Surrogate-model predictions

Crystal & Method & Remark & Work of separation [J/m²] \\
\hline
film of Ir$_2$Si(010) (Pnma) on GaSb(110) (F$\bar{4}$3m) & ML-estimated r2SCAN+rVV10 & this method failed a lab check: work of separation & 2.3 \\
film of MoO$_2$(10$\bar{1}$) (P2$_1$/c) on InGaO$_3$(0001) (P6$_3$/mmc) & ML-estimated r2SCAN+rVV10 & this method failed a lab check: work of separation & 1.6 \\
P6/mmm LaGa2(0001) on I41/a CaZnF4(001) & ML-estimated r2SCAN+rVV10 & this method failed a lab check: work of separation & 2.2 \\
film of LuPd(110) (Pm$\bar{3}$m) on MgAu(111) (Pm$\bar{3}$m) & ML-estimated r2SCAN+rVV10 & - & 2.3 \\